Surrogate-model predictions

ML-estimated HSE06 gives phosphorus on the oxygen site neighboring the fluorine interstitial in tetragonal rutile O2Sn (remark: shallow levels aren't counted) a trap level Et − Ev (2+/0) of 1.84 eV.
ML-HSE06 gives beryllium on the hafnium site neighboring the carbon interstitial in monoclinic HfO2 (remark: shallow levels aren't counted) a trap level Et − Ev (4+/2+) of 0.32 eV.
ML-HSE06 predicts that boron on the molybdenum site neighboring titanium on the molybdenum site in molybdenite (MoS2) (space group P6_3/mmc, #194) (remark: shallow levels aren't counted) has a trap level Et − Ev (0/-) of 0.16 eV.
estimated HSE06 predicts that In on Zr's site next to S on O's site in monoclinic ZrO2 (space group P21/c) (remark: shallow levels aren't counted) has a trap level Et − Ev (+/-) of 2.13 eV.
surrogate HSE06 predicts that As on Si's site next to Sr on Si's site in 4H-SiC (space group P63mc) (remark: shallow levels aren't counted) has a trap level Et − Ev (2+/+) of 0.15 eV.
ML-predicted HSE06 predicts that hafnium on the silicon site neighboring phosphorus on the silicon site in beta-N4Si3 (space group P6_3/m, #176) (remark: shallow levels aren't counted) has a trap level Et − Ev (2-/3-) of 4.89 eV.
surrogate HSE06 gives Fe on Si's site next to interstitial vanadium (V, which isn't a vacancy) in alpha-quartz SiO2 (space group P3221) (remark: shallow levels aren't counted) a trap level Et − Ev (0/-) of 6.39 eV.
estimated HSE06 predicts that nitrogen on the phosphorus site neighboring the indium vacancy in zincblende InP (remark: shallow levels aren't counted) has a trap level Et − Ev (-/2-) of 0.65 eV.
ML-estimated HSE06 predicts that Cl on O's site next to Ni on Al's site in α-Al2O3 (space group R-3c) (remark: shallow levels aren't counted) has a trap level Et − Ev (-/2-) of 7.16 eV.
ML-predicted HSE06 gives lithium on the boron site neighboring phosphorus on the boron site in h-BN (space group P6_3/mmc, #194) (remark: shallow levels aren't counted) a trap level Et − Ev (0/2-) of 4.6 eV.
surrogate HSE06 gives the copper interstitial neighboring the zinc self-interstitial in B4 OZn (remark: shallow levels aren't counted) a trap level Et − Ev (4+/3+) of 0.19 eV.
ML-estimated HSE06 predicts that fluorine on the nitrogen site neighboring the gallium self-interstitial in wurtzite GaN (space group P6_3mc, #186) (remark: shallow levels aren't counted) has a trap level Et − Ev (+/0) of 3.02 eV.
ML-HSE06 gives magnesium on the gallium site neighboring scandium on the gallium site in beta-Ga2O3 (space group C2/m, #12) (remark: shallow levels aren't counted) a trap level Et − Ev (+/0) of 0.45 eV.